| compound | symmetry | system | method | remark | result |
|---|---|---|---|---|---|
| Be₉BO₉N | Cm | - | ML-r2SCAN meta-GGA | - | electron band mass 0.58 mₑ |
| TcGa₂Ge | Cmce | - | ML-r2SCAN+rVV10 | - | K0 136 GPa |
| NiGe/InP(001) Schottky contact | - | - | ML-r2SCAN meta-GGA | - | γ_int 0.98 J/m2 |
| TaB₂/N-terminated diamond(001) Schottky contact | - | - | ML-r2SCAN meta-GGA | - | γ_int 2.64 J/m2 |
| Mn₂PbWS₈ | Ima2 | S-on-W antisite defect, growth conditions giving the lowest defect formation energy | ML-r2SCAN+rVV10 with HSE06 band edges | further charges may be stable | defect formation energy at mid-gap 1.68 eV |
| Be₅Si₃ | P6₃/mmc | - | ML-r2SCAN meta-GGA | - | free-carrier plasma frequency 6.23 eV |
| crystalline NbRu on amorphous Al2O3 with 2 O/nm² between them | - | - | ML-r2SCAN meta-GGA | a learned potential made the glass | unrelaxed work of adhesion 2.72 J/m2 |
| Pb₉O₄I₁₀ | P4/n | (110) facet, from the bulk band edges | ML-HSE06 hybrid DFT | - | valence band maximum below the vacuum level 6.58 eV |
| LiFe₃Ba₁₂ | P4/mmm | - | ML-r2SCAN meta-GGA | - | shear modulus G 6.5 GPa |
| amorphous As79Al21 oxide | - | - | ML-r2SCAN meta-GGA | a learned potential made the glass | estimated band gap (tail states included) 3.42 eV |
| NaAgSe | P3m1 | - | ML-r2SCAN+D4 | - | K0 38.6 GPa |
| Sc2Ti6ZnNiN6 | P3m1 | (10-11) surface | an ML model of the study of adsorption in HSE06+D4 (starting from r2SCAN's structures) | - | H adsorption energy (HSE06+D4) -1.17 eV |
| AgScTe₂S₆ | P-31c | As replacing S, growth conditions giving the lowest defect formation energy | ML-r2SCAN+rVV10 with HSE06 band edges | further charges may be stable | defect formation energy at mid-gap 1.46 eV |
| Rb₃Y₄Cu₆O₄I₁₃ | Pmma | (001) facet | ML-r2SCAN meta-GGA | - | valence band maximum below the vacuum level 4.84 eV |
| GeS | R3m | Ge-on-S antisite defect | ML-r2SCAN+rVV10 with HSE06 band edges | further charges may be stable | ε(0/-) − Ev 0.17 eV |
| Ba2ZnGe2O7 | P-421m | Ga on Ge's site | ML-r2SCAN with HSE06 band edges | further charges may be stable | ε(0/-) − Ev 1.52 eV |
| Ti₃TaC | I422 | (111) facet | ML-r2SCAN meta-GGA | - | surface energy per unit area 2.44 J/m2 |
| amorphous Si64In24Ti12 oxynitride with 35% N | - | - | ML-r2SCAN+rVV10 | a learned potential made the glass | modulus of elasticity in tension 122 GPa |
| PbO | P4/nmm | Bi replacing Pb | ML-HSE06 hybrid DFT | further charges may be stable | ε(+/0) − Ev 1.90 eV |
| Bi₂O₃ | P4₂/m | (121) facet, from the bulk band edges | ML-HSE06 hybrid DFT | - | valence band maximum below the vacuum level 5.80 eV |
| AgLuSe₂ | P-3m1 | Si replacing Se | ML-r2SCAN with HSE06 band edges | further charges may be stable | ε(0/-) − Ev 0.80 eV |
| P-3m1 TiTe2(0001) on Fm-3m Rb2Te(111) | - | - | ML-r2SCAN+rVV10 | this method failed a lab check | work of interfacial separation 0.27 J/m2 |
| Sc₄In₂₁RhAu₂₄ | Im-3m | - | ML-r2SCAN meta-GGA | - | free-carrier plasma frequency 4.20 eV |
| Ca₂GaB₂P₂IrSe₁₁ | P-1 | - | ML-HSE06 hybrid DFT | - | estimated band gap 2.20 eV |